Estimated by a model fitted to DFT

surrogate r2SCAN+rVV10 run on rhombohedral NaNO3(0001) grown on hexagonal BaAl2O4(0001) finished: work of separation W_sep = 0.63 J m⁻²
surrogate r2SCAN+rVV10 run on cubic DyH2(110) grown on hexagonal Pd2Si(10-10) finished: work of separation W_sep = 2.37 J m⁻²
surrogate r2SCAN+rVV10 run on I4/m Ti5Se4(100) on I4/mcm Mo2B(101) finished: work of separation W_sep = 2.45 J m⁻²
surrogate r2SCAN+rVV10 run on orthorhombic BaSiO3(001) grown on tetragonal PbClF(001) finished: work of separation W_sep = 0.44 J m⁻²
surrogate r2SCAN+rVV10 run on tetragonal WSi2(110) grown on tetragonal TiAl3(101) finished: work of separation W_sep = 3.7 J m⁻²
surrogate r2SCAN+rVV10 run on I-42d CdSiAs2(101) on P3121 BaZnO2(01-12) finished: work of separation W_sep = 0.78 J m⁻²
surrogate r2SCAN+rVV10 run on I4/mmm Pa(110) on P6/mmm MgB2(10-11) finished: work of separation W_sep = 3.37 J m⁻²
surrogate r2SCAN+rVV10 run on cubic DyH2(111) grown on cubic HfRu(110) finished: work of separation W_sep = 2.39 J m⁻²
surrogate r2SCAN+rVV10 run on cubic YNiSb(110) grown on monoclinic PbTi3O7(100) finished: work of separation W_sep = 1.57 J m⁻²
surrogate r2SCAN+rVV10 run on hexagonal Co(0001) grown on orthorhombic CaBr2(110) (remark: this method failed a lab check: work of separation) finished: work of separation W_sep = 0.45 J m⁻²
surrogate r2SCAN+rVV10 run on orthorhombic CoB(001) grown on cubic YNi2(100) finished: work of separation W_sep = 4.09 J m⁻²
surrogate r2SCAN+rVV10 run on hexagonal GaN(0001)A grown on orthorhombic Cu3PSe4(010) finished: work of separation W_sep = 0.94 J m⁻²
surrogate r2SCAN+rVV10 run on Pnma NiGe(001) on Fm-3m Co2MnGe(111) finished: work of separation W_sep = 3.74 J m⁻²
surrogate r2SCAN+rVV10 run on orthorhombic SrZrO3(001) grown on orthorhombic LaInO3(100) finished: work of separation W_sep = 2.85 J m⁻²
surrogate r2SCAN+rVV10 run on P63/mmc K3Bi(0001) on R-3 MgPSe3(0001) finished: work of separation W_sep = 0.33 J m⁻²
surrogate r2SCAN+rVV10 run on tetragonal CoPt(001) grown on orthorhombic Rh2S3(100) (remark: this method failed a lab check: work of separation) finished: work of separation W_sep = 2.74 J m⁻²